Formula  Symmetry  Theory  Remark  Result
Cu21NiPd5Rh3Ti4  P4/mmm  ML-r2SCAN  -  mean atomic volume 12.6 Å³/atom
Sn2(SO4)3  R-3  ML-r2SCAN  -  basal-plane hole effective mass 14.4 m₀
CaGeMnO4  P21/c  ML-r²SCAN+U  -  E(lowest non-FM order) − E(FM) -10 meV per magnetic atom
Ag2YS3  Immm  ML-r2SCAN  -  real part ε_1 of the complex permittivity for 633 nm light 2.7
Ba2IrO6Sn  P21/c  ML-r2SCAN  -  mean-field ordering temperature 42 K
Ag2Mg3O12Te2Th  I41/acd  ML-r2SCAN  -  volumetric mass density 6.40 g/cm^3
Mn2P4Ti  Cm  ML-r2SCAN  -  worst-axis ρ_0λ 78 ×10⁻¹⁶ Ω m²
CaNbF7  P21/m  ML-r2SCAN  -  Poisson's ratio 0.299
4H SiC (0001)A/RbPrSe2 (10-14) (R-3m) heterostructure, coincidence cell 2  -  ML-r²SCAN+rVV10 with HSE06 band edges  4f levels left out  conduction band step from RbPrSe2 to SiC 1.06 eV
Al3Ga4Pt  I4/mcm  ML-r2SCAN  -  magnetic moment per atom 0.000 μ_B/atom
BaMn3Te4  Cmc21  ML-r2SCAN  -  E(lowest non-FM order) − E(FM) -152 meV per magnetic atom
Na4Sc3InS8  R-3m  ML-r2SCAN  -  hole effective mass along [001] 7.0 m₀